Estimates, from a fitted model

Each compound, then its ML-estimated bulk modulus [GPa]
HfK4S4 is 20.8
ZnGeO3 (zinc metagermanate) (C2/c) is 101
Al0.06In0.94VO4 is 95
P4/nmm CoBiSeO is 73
Zr2CTe is 143
Ca3Mo3O is 83
TeSbSe2As is 40.5
Ho0.6603Nd0.0067Yb0.667Lu0.667Si2O7 is 154
Ga2Co(SeO4)2(TeO3)2 is 54
AlMoP is 171
LaZn2BiP2O10 is 95
Ti6PtBr10 is 25.9
TbVS4 is 61
Y4Zn3 is 57
Lu2TiO5 is 145
Ce5Ni2 is 27.8
Ba3In2F12 is 52
Mg6ZrO8 is 137
C2/m CsRh(SO4)2 is 33.2
NdZr2F11 is 55
PtInS is 119
Al3Te4 is 26.4
CuCr0.92Mn0.08F6 is 23.1
Mo5GeC2 is 277